A fitted model's guesses for possibly hypothetical materials (not simulated directly):

[ML-DD-RSH-CAM] Al4CS4 in Cmc21, Si on Al's site (remark: further charges may be stable): (+/0) CTL above the VBM = 3.37 eV
[ML-HSE06] Ag2Au4In3Al3O12 in P2/m: predicted bandgap = 1.60 eV
[ML-r2SCAN] PrRhGe3 in I4mm: intrinsic resistivity at 300 K = 25.6 uOhm cm
[ML-HSE06] Ga8Al7BiAs8P8 in P1: ε∞ = 10.0
[ML-r2SCAN] LaPdPt in Imma: bulk modulus B0 = 133 GPa
[ML-HSE06] K2SnF6(0001) surface in P-3m1, from the bulk band edges: VBM depth below vacuum = 9.70 eV
[ML-r2SCAN+rVV10] melt-quenched amorphous C39H61 (2.818 g/cc) (remark: a learned potential made the glass): formation energy relative to the pure elements = 0.12 eV per atom
[ML-HSE06] Cu2TiNbO5N in P-1: predicted bandgap = 2.74 eV
[ML-r2SCAN] melt-quenched amorphous 53.1La2O3·23.9Al2O3·12.4TiO2·10.6SiO2 (remark: a learned potential made the glass): predicted band gap Eg including band-tail states = 3.88 eV
[ML-r2SCAN] VZn2SbPd2Pt8 in C2/m: ΔEf = -0.41 eV per atom
[ML-r2SCAN+U] CoSi(BO3)2 in R-3 (remark: without LO-TO splitting): ω_max(Γ) = 1269 cm-1
[ML-r2SCAN+rVV10 with HSE06 band edges] P43212 ZnP2(001) on Fm-3m Tl2PtCl6(100): VBM of the film relative to the substrate = 1.64 eV
[ML-HSE06] BaNb3S6 in P-62m: predicted bandgap = 0.00 eV
[an ML model of the study of adsorption in HSE06+D4 (starting from r2SCAN's structures)] Th2SiN2(3-2-12) surface in R3: E_ads of OH (HSE06+D4) = -1.98 eV
[ML-HSE06+SOC] GaAsP (93.75% P)/AlGaAs (56.25% Al) (substrate: GaP(001)) (remark: this method failed a lab check): CBM of the second layer relative to the first layer = -0.29 eV
[ML-r2SCAN] Pb2AuF6 in Cmce: predicted bandgap = 1.34 eV
[ML-r2SCAN] Ag6V5 in C2/m: intraband plasma frequency = 2.74 eV
[ML-r2SCAN] RbVN2 in C2/c: ΔEf = -0.91 eV per atom
[an ML model of a dielectric-dependent hybrid+SOC] β-Al1.25In0.5Ga0.25O3/β-Ga2O3 (substrate: β-AlIn0.25Ga0.75O3(001)) (remark: this method failed a lab check): CBM of the second layer relative to the first layer = -0.41 eV
[ML-r2SCAN+rVV10 with HSE06 band edges] Ga4Ge11Te4As2 in P2_1/c, As-on-Te antisite (As_Te), in the growth limit that most favours this defect (remark: further charges may be stable): formation energy ΔEf with the Fermi level at the center of the bandgap = -0.02 eV
[ML-r2SCAN] Ac2C2O7 in P2_1/m, neutral Ac-site vacancy (V_Ac), Ac-rich chemical potentials: formation energy = 14.15 eV
[ML-r2SCAN+rVV10] melt-quenched amorphous 23.5Ga2O3·40.7MgO·22.2ZnO·13.6SiO2 (remark: a learned potential made the glass): formation energy relative to the pure elements = -2.35 eV per atom
[ML-r2SCAN, averaged at 300 K, over all directions] Li2IrO3 in P-1: mean hole effective mass mh* = 4.0 mₑ
[ML-r2SCAN+rVV10] SrGa2Sb2 in Pnma: modulus of elasticity in shear = 27.5 GPa